Surrogate-model predictions

## aluminum diboride (0001) (P6/mmm) on a titanium diboride (10-11) (P6/mmm) substrate
ML-estimated r²SCAN+rVV10 results
work of separation W_sep: 3.44 J/m2

## cobalt(110) (Fm-3m) on a Zr₃Te(100) (I-4) substrate
ML-estimated r²SCAN+rVV10 results
work of separation W_sep: 3.41 J/m2

## tantalum nitride (100) (Fm-3m) on a Ni₃Sn₄(001) (C2/m) substrate
ML-estimated r²SCAN+rVV10 results
work of separation W_sep: 2.4 J/m2

## LuMg(100) (Pm-3m) on an indium phosphide (100) (F-43m) substrate
ML-estimated r²SCAN+rVV10 results
remark: this method failed a lab check: work of separation
work of separation W_sep: 3.38 J/m2

## arsenic triselenide (010) (P2₁/c) on a barium zirconate (110) (Pm-3m) substrate
ML-estimated r²SCAN+rVV10 results
work of separation W_sep: 0.58 J/m2

## rhodium(111) in contact with ditungsten boride (101) (CuAl2 structure)
ML-estimated r²SCAN+rVV10 results
remark: this method has passed no lab check, and failed one on pairs that react
work of separation W_sep: 5.51 J/m2

## P63/mmc Cd(0001) on Pnma IrSi(101)
ML-estimated r²SCAN+rVV10 results
work of separation W_sep: 1.64 J/m2

## nickel monosilicide (001) (Pnma) on a zinc germanium nitride (010) (Pna2₁) substrate
ML-estimated r²SCAN+rVV10 results
remark: this method failed a lab check: work of separation
work of separation W_sep: 2.59 J/m2

## hafnium diboride (11-20) (P6/mmm) on a MgAs₄(101) (P4₁2₁2) substrate
ML-estimated r²SCAN+rVV10 results
remark: this method failed a lab check: work of separation
work of separation W_sep: 1.95 J/m2

## niobium nitride (100) (Fm-3m) on an AuSn(10-10) (P6₃/mmc) substrate
ML-estimated r²SCAN+rVV10 results
work of separation W_sep: 1.14 J/m2

## LuNiSb(110) (F-43m) on a titanium trisulfide (001) (P2₁/m) substrate
ML-estimated r²SCAN+rVV10 results
work of separation W_sep: 1.36 J/m2

## CoPt(001) (P4/mmm) on a LaMg₂(100) (Fd-3m) substrate
ML-estimated r²SCAN+rVV10 results
work of separation W_sep: 3.68 J/m2

## copper(110) (Fm-3m) on an yttrium disilicate (010) (C2/m) substrate
ML-estimated r²SCAN+rVV10 results
remark: this method failed a lab check: work of separation
work of separation W_sep: 1.06 J/m2

## ruthenium(0001) in contact with molybdenum disilicide (110) (molybdenum disilicide structure)
ML-estimated r²SCAN+rVV10 results
remark: this method has passed no lab check, and failed one on pairs that react
work of separation W_sep: 4.84 J/m2

## Fm-3m PtIn2(110) on Fddd TiGe2(010)
ML-estimated r²SCAN+rVV10 results
work of separation W_sep: 1.84 J/m2

## Ti₅Te₄(100) (I4/m) on a cobalt(100) (Fm-3m) substrate
ML-estimated r²SCAN+rVV10 results
work of separation W_sep: 2.02 J/m2

## cobalt aluminide (110) in contact with tantalum carbide (001) (rock salt structure)
ML-estimated r²SCAN+rVV10 results
remark: this method has passed no lab check, and failed one on pairs that react
work of separation W_sep: 2.84 J/m2

## B₁₃C₂(01-15) (R-3m) on a rhenium(10-10) (P6₃/mmc) substrate
ML-estimated r²SCAN+rVV10 results
work of separation W_sep: 5.36 J/m2

## thorium(100) (Fm-3m) on a strontium yttrium oxide (001) (Pnma) substrate
ML-estimated r²SCAN+rVV10 results
remark: this method failed a lab check: work of separation
work of separation W_sep: 1.36 J/m2

## Ti₄O₅(101) (I4/m) on a cesium azide (100) (I4/mcm) substrate
ML-estimated r²SCAN+rVV10 results
remark: this method failed a lab check: work of separation
work of separation W_sep: 1.2 J/m2

## copper(100) (Fm-3m) on a copper selenophosphate (010) (Pmn2₁) substrate
ML-estimated r²SCAN+rVV10 results
remark: this method failed a lab check: work of separation
work of separation W_sep: 1.51 J/m2

## vanadium phosphide (10-10) (P6₃/mmc) on an aluminum(110) (Fm-3m) substrate
ML-estimated r²SCAN+rVV10 results
work of separation W_sep: 2.11 J/m2

## zirconium dodecaboride (110) (Fm-3m) on a strontium pyroborate (001) (P2₁/c) substrate
ML-estimated r²SCAN+rVV10 results
remark: this method failed a lab check: work of separation
work of separation W_sep: 1.6 J/m2

## P63/mmc Os(0001) on R-3 MgPdF6(0001)
ML-estimated r²SCAN+rVV10 results
remark: this method failed a lab check: work of separation
work of separation W_sep: 3.54 J/m2